Estimated by a model fitted to DFT

## P63/mmc Zn(0001) on Fm-3m DyH2(110)
ML-predicted r2SCAN+rVV10 results
W_sep: 1.39 J/m²

## hexagonal Mg(10-10)/cubic Ir(111) stack
ML-predicted r2SCAN+rVV10 results
W_sep: 3.49 J/m²

## hexagonal FeSn(10-10)/face-centered cubic Pt(110) stack
ML-predicted r2SCAN+rVV10 results
W_sep: 3.76 J/m²

## cubic LaS(100)/cubic Laves phase MgCu2(111) stack
ML-predicted r2SCAN+rVV10 results
W_sep: 1.76 J/m²

## hexagonal AlB2(0001)/high-temperature hexagonal BaAl2O4(0001) stack
ML-predicted r2SCAN+rVV10 results
remark: this method failed a lab check: work of separation
W_sep: 1.32 J/m²

## cubic LaCd(110)/full-Heusler Co2FeAl(110) stack
ML-predicted r2SCAN+rVV10 results
W_sep: 3.11 J/m²

## HfSiO4(101)/Sb(0001) interface
ML-predicted r2SCAN+rVV10 results
remark: this method failed a lab check: a work of adhesion's change between two substrates
W_sep: 0.45 J/m²

## NbB(010)/Bi(0001) interface
ML-predicted r2SCAN+rVV10 results
remark: this method has passed no lab check, and failed one on pairs that react
W_sep: 1.67 J/m²

## cubic YZn(110)/cubic GaN(110) stack
ML-predicted r2SCAN+rVV10 results
remark: this method failed a lab check: work of separation
W_sep: 2.42 J/m²

## cubic RbBr(100)/tetragonal Cu2WS4(001) stack
ML-predicted r2SCAN+rVV10 results
W_sep: 0.17 J/m²

## rhombohedral Ni3S2(10-11)/cubic TiRu(110) stack
ML-predicted r2SCAN+rVV10 results
W_sep: 3.02 J/m²

## tetragonal TaRu(110)/cubic CaO(100) stack
ML-predicted r2SCAN+rVV10 results
remark: this method failed a lab check: work of separation
W_sep: 1.96 J/m²

## orthorhombic HfSi2(010)/monoclinic LuNbO4(010) stack
ML-predicted r2SCAN+rVV10 results
remark: this method failed a lab check: work of separation
W_sep: 1.98 J/m²

## hexagonal Hf3Al3C5(0001)/tetragonal CuAl2(101) stack
ML-predicted r2SCAN+rVV10 results
W_sep: 2.27 J/m²

## monoclinic Nb6C5(11-1)/orthorhombic Ir3Si4(100) stack
ML-predicted r2SCAN+rVV10 results
W_sep: 3.65 J/m²

## cubic MgPd(110)/tetragonal Zr3GeO8(001) stack
ML-predicted r2SCAN+rVV10 results
remark: this method failed a lab check: work of separation
W_sep: 1.42 J/m²